Estimates for ideal, clean interfaces

Within ML-predicted r2SCAN+rVV10, LaCuOSe (102) [P4/nmm] covered by PdTe (10-10) [P63/mmc] (remark: this method failed a lab check: work of separation) is found to have an ideal work of separation (W_sep) of 0.56 J/m². TiO (20-1) [C2/m] covered by SrSn2As2 (0001) [R-3m] was studied in ML-predicted r2SCAN+rVV10, where its ideal work of separation (W_sep) equals 0.94 J/m². P42/nmc ZrO2(100) on R-3m B6O(01-12) was studied in ML-predicted r2SCAN+rVV10, where its ideal work of separation (W_sep) equals 2.77 J/m². I-42d SiO2(001) on Fm-3m ThO2(111) was studied in ML-predicted r2SCAN+rVV10, where its ideal work of separation (W_sep) equals 2.26 J/m².